Formula & Symmetry & Theory & Remark & Result \\
\hline
Re(0001)/1L-BiOBr contact & - & ML-r2SCAN+rVV10 & - & unrelaxed work of separation 0.6 J/m² \\
β-Al0.5In0.25Ga1.25O3/β-Al0.75In0.25GaO3 on β-Ga2O3(010) & - & an ML model of a dielectric-dependent hybrid + SOC & this method failed a lab check & electron barrier from the first layer into the second 0.3 eV \\
GaP$_{1-x}$Sb$_x$ (x = 0.6875)/InP heterojunction (substrate: InP(110)) & - & ML-HSE06 + SOC & this method failed a lab check & electron barrier from the first layer into the second -0.4 eV \\
monolayer WSi2N4 on Zr(0001) & - & ML-r2SCAN+rVV10 & - & unrelaxed work of separation 0.8 J/m² \\
a-Al$_{0.88}$Ga$_{0.12}$O$_{0.734}$N$_{0.51}$ & - & ML-r2SCAN with HSE06's shift & a learned potential made the glass; this method failed a lab check & predicted Tauc gap 4.0 eV \\
Ge$_{1-x}$Sn$_x$ (x = 0.0625)/GaAs heterojunction (substrate: Si$_{0.75}$Ge$_{0.25}$(001)) & - & ML-HSE06 + SOC & this method failed a lab check & hole barrier from the first layer into the second 0.7 eV \\
amorphous 52.9La$_2$O$_3$-34.7HfO$_2$-12.4Bi$_2$O$_3$ (mol%) & - & ML-DFT (r2SCAN) & a learned potential made the glass & static dielectric constant 25 \\
RhCoV$_2$ & P4/mmm & ML-DFT (r2SCAN) & - & bulk modulus 217 GPa \\